CeTiO3 (space group Pnma) / ML-r²SCAN / energy of the lowest non-ferromagnetic order relative to the ferromagnetic state -1 meV per magnetic atom
Be3Si2Bi2O10 (space group P21/m) / ML-r²SCAN / transverse sound velocity 3.3 km s⁻¹
Mo9H10ClFO2S (space group P-1) / ML-r²SCAN+rVV10 shifted to the HSE06 gap / predicted excess of the optical onset over the energy gap 0.11 eV
Cs$_3$Sr$_4$Al$_6$AtO$_{14}$ (space group P6$_3$, #173) / ML-r²SCAN+rVV10 / band gap pressure coefficient 62 meV/GPa
C$_{12}$H$_9$ClN$_2$O$_4$ (space group P$\bar{1}$, #2) / ML-r²SCAN / r2SCAN band gap without spin-orbit coupling 2.3 eV
Mg$_5$Zr$_6$Rh (space group P4$_2$/mcm, #132) / ML-r²SCAN / plasma frequency along the direction where it is lowest 1.9 eV
NaPO3 (space group Pnma) / ML-HSE / predicted SOC-corrected band gap 7.1 eV
Ta$_2$W$_2$As (space group P4/nmm, #129) / ML-r²SCAN / stiffness matrix element C$_{33}$ 204 GPa